Ba<sub>3</sub>NCl<sub>3</sub> (C2/m, monoclinic) | ML-r2SCAN+rVV10 shifted to the HSE06 gap | RI (long-wavelength limit): 1.89
Al<sub>13</sub>Ag<sub>2</sub>GeBiPd<sub>5</sub> (I4/mmm, tetragonal) | ML-r2SCAN | magnetic moment per atom: 0.000 μB/atom
Li6MgTe3S (C2) | ML-r2SCAN+rVV10 shifted to the HSE06 gap | predicted E<sub>onset</sub> − E<sub>g</sub>: 0.314 eV
Co<sub>3</sub>OF<sub>5</sub> (C2/m, monoclinic), at 300 kelvin | ML-r2SCAN+U | lattice thermal diffusivity: 2.13 mm²/s